In place of calculations or measurements, all entries below give a machine-learned model's estimate of what the named method would yield. Some random noise has been added.

The table lists the ML-predicted HSE06 pair binding strength (energy by which the neutral pair lies below its separate neutral constituents) for substitutional Nb on the Ti site in the first coordination shell of vanadium substituting for Ti in TiO2 (P42/mnm) as about 0.4 eV.
Based on ML-predicted r2SCAN, the relaxed interfacial work of separation for an overlayer of Sn(100) on wurtzite-type ZnO(10-10) with 2.6 atoms of H per square nanometre at the buried interface (remark: not checked against measurements) is estimated at 0.7 J/m².
The short answer is that the ML-predicted r2SCAN energy of segregation (dopant at the optimal interface site minus dopant in the semiconductor) for interstitial Cr placed at the NbAl3-on-Si(111) interface (remark: an idealized interface) is -2.26 eV.
Going by ML-predicted r2SCAN, the best-site segregation energy (interface minus semiconductor interior) for the N-on-Si substitution located at the Si(111)/MoAl5 boundary (remark: an idealized interface) should be -1.39 eV.
In ML-predicted HSE06, the pair binding energy associated with a pair of adjacent defects in SrTiO3 comprising substitutional Ca on the Ti site and a vacancy on the O sublattice (remark: all defects neutral) is 4.53 eV.
Based on ML-predicted HSE06, the neutral-pair binding energy for SiGe (F-43m) in which the V_Si defect has captured one Pt atom in an interstitial position is estimated at 3.36 eV.
The entry for an interface between Ru2Si (Co2Si type) and SiGe(001) containing the Al_Si substitutional defect (remark: an idealized interface) records the ML-predicted r2SCAN interfacial segregation energy (energy at the preferred interface site, taking the semiconductor interior as zero) as -1.01 eV.
[ML-predicted HSE06] The neutral-interstitial binding energy for an interstitial Cl atom attached to a vacancy decorated with two In on adjacent substitutional sites in germanium is about 2.7 eV.
Estimated defect-pair binding energy for the Cd-on-Al substitution in the first coordination shell of the N monovacancy in AlN (remark: all defects neutral) (ML-predicted HSE06): 5.3 eV.
Within ML-predicted r2SCAN+rVV10, the work of separation (relaxed separated slabs minus the joined interface, per unit area, with the impurity on its preferred side) for the Cr(110)/fluorite-type SrF2(111) stack with 13.9 B atoms per square nanometre between the layers (remark: this method failed a lab check: a work of adhesion's change between two substrates) comes to about 0.61 J/m².
Property: defect binding energy (pair and separate parts all uncharged, positive means bound); system: the Zn interstitial in the first coordination shell of the Li-on-Si substitution in SiGe, ordered as zinc blende (the real alloy is random); ML-predicted HSE06 value: about 4.0 eV.
With ML-predicted HSE06, the pair binding energy for the first-neighbour pair formed by an added Ti atom on top of the layer and substitutional Li on the W site in monolayer WSe2 (remark: all defects neutral) is 5.3 eV.
With ML-predicted r2SCAN, the dopant segregation energy (positive if the dopant prefers the semiconductor interior to every interface site) for one Hf atom in an interstitial position at the boundary between Ge(001) and a film of Ti (hcp) (remark: an idealized interface) is -2.18 eV.
In the ML-predicted HSE06 description of the S-on-O substitution and Ag occupying one N site on neighbouring sites in orthorhombic Si2N2O, the neutral binding energy (referenced to the two isolated neutral defects, positive if pairing is favoured) is 0.4 eV.
The ML-predicted HSE06 value of the binding energy (cost of moving the two defects far apart, all species neutral) for the defect formed when a vacant N site captures an interstitial Na atom in wurtzite AlN is about 2.9 eV.
